Tl2KF8 in C2/m, #12; ML-r²SCAN; frequency of the highest polar LO mode: 535 cm-1
AgAl2LiBa2F12 in P2, #3; ML-r2SCAN and PBEsol+U; frequency of the highest polar LO mode: 701 cm-1
InErCs2Br6 in Fm-3m, #225; ML-r2SCAN+rVV10 and r2SCAN; frequency of the highest polar LO mode: 199 cm-1
Ag2Ca4O7 in P21/c, #14; ML-r2SCAN+U and HSE06; frequency of the highest polar LO mode: 664 cm-1
InSr2AsO6 in P-1, #2; ML-r²SCAN; frequency of the highest polar LO mode: 754 cm-1
NbAlSrO5 in C2/c, #15; ML-r²SCAN; frequency of the highest polar LO mode: 887 cm-1
MnC6O2N6H8 in C2/m, #12; ML-r2SCAN+rVV10 and HSE06; frequency of the highest polar LO mode: 3476 cm-1
MnGeC2 in Pna21; ML-r2SCAN and HSE06; frequency of the highest polar LO mode: 1071 cm-1
Fe2Na2Sr3O5Se2 in I4/mmm, #139; ML-r2SCAN and PBEsol+U; frequency of the highest polar LO mode: 734 cm-1
RbCuO4H4 in Amm2, #38; ML-r²SCAN; frequency of the highest polar LO mode: 3702 cm-1
ZnKAsO4 in P21, #4; ML-r²SCAN; frequency of the highest polar LO mode: 913 cm-1
GaCd2LiTe2S2 in Cm, #8; ML-r2SCAN and r2SCAN+rVV10; frequency of the highest polar LO mode: 398 cm-1
WYSr2O6 in R-3, #148; ML-r2SCAN+U and HSE06; frequency of the highest polar LO mode: 745 cm-1
Ga2Ag2Te3S in C2, #5; ML-r2SCAN and r2SCAN+rVV10; frequency of the highest polar LO mode: 340 cm-1
Y3BiSe6 in P21/m, #11; ML-r2SCAN+rVV10 and r2SCAN; frequency of the highest polar LO mode: 240 cm-1
CrCoKF6 in P-31c, #163; ML-r2SCAN+U and HSE06; frequency of the highest polar LO mode: 589 cm-1
BaBe3Se4 in P-43m; ML-r²SCAN; frequency of the highest polar LO mode: 530 cm-1
Ga7NiNd8O24 in P-1, #2; ML-r2SCAN+U and HSE06; frequency of the highest polar LO mode: 715 cm-1
MgZnS2 in Pmc21, #26; ML-r²SCAN; frequency of the highest polar LO mode: 414 cm-1
DyBO3 in Pna21, #33; ML-r²SCAN; frequency of the highest polar LO mode: 1446 cm-1
Sr4Te3S in P2/c; ML-r2SCAN and r2SCAN+rVV10; frequency of the highest polar LO mode: 225 cm-1
Ga6DyKSe7S3 in P-6m2, #187; ML-r2SCAN+rVV10 and r2SCAN; frequency of the highest polar LO mode: 383 cm-1
AgLaSrSeS2 in Cmcm, #63; ML-r2SCAN+rVV10 and r2SCAN; frequency of the highest polar LO mode: 277 cm-1
Y4Ge2Mo3O19 in I4; ML-r²SCAN; frequency of the highest polar LO mode: 932 cm-1